{"formula": "CaO2 (001) on top of MoO3 (100)", "xc": "ML-r2SCAN+rVV10 with HSE06 band edges", "valence band discontinuity ΔEv (positive if higher in CaO2) [eV]": 2.03}
{"formula": "TmOI (001) on top of CsLaO2 (10-14) [R-3m]", "xc": "ML-r2SCAN+rVV10 with HSE06 band edges", "remark": "4f levels left out", "valence band discontinuity ΔEv (positive if higher in TmOI) [eV]": -2.07}
{"formula": "GdGaO3 (110) on top of MoSe2 (0001)", "xc": "ML-r2SCAN+rVV10 with HSE06 band edges", "remark": "4f levels left out", "valence band discontinuity ΔEv (positive if higher in GdGaO3) [eV]": -2.16}
{"formula": "P63/mmc MoSe2(0001) on Pnnm RuP2(001)", "xc": "ML-r2SCAN+rVV10 with HSE06 band edges", "valence band discontinuity ΔEv (positive if higher in MoSe2) [eV]": -0.17}
{"formula": "GdTaO4 (001) on top of YScO3 (001)", "xc": "ML-r2SCAN+rVV10 with HSE06 band edges", "remark": "4f levels left out", "valence band discontinuity ΔEv (positive if higher in GdTaO4) [eV]": -0.71}
{"formula": "Mg2GeO4 (111) on top of rhombohedral Al2O3 (01-12)", "xc": "ML-r2SCAN+rVV10 with HSE06 band edges", "valence band discontinuity ΔEv (positive if higher in Mg2GeO4) [eV]": -0.22}
{"formula": "Fe2O3 (01-12) on top of CaWO4 (112), coincidence cell 2", "xc": "ML-r2SCAN+rVV10 with HSE06 band edges", "valence band discontinuity ΔEv (positive if higher in Fe2O3) [eV]": 1.53}
{"formula": "HfO2 (001) [Pbca] on top of Ge4As2Te7 (0001)", "xc": "ML-r2SCAN+rVV10 with HSE06 band edges", "valence band discontinuity ΔEv (positive if higher in HfO2) [eV]": -4.03}